Estimates, from a fitted model

Table. ML-estimated Debye temperature [K].
Na₂C₅S₂Br₄ (P-1, No. 2) | 165
CaZn2F6 | 394
NdCo₃Bi₄ | 201
CaCu₃Sn₄O₁₂ | 549
CrPdSi (Pnma, No. 62) | 375
NaC₈ (P6₂22, No. 180) | 610
BiMnPO | 203
PrMn₄Sb₁₂ | 251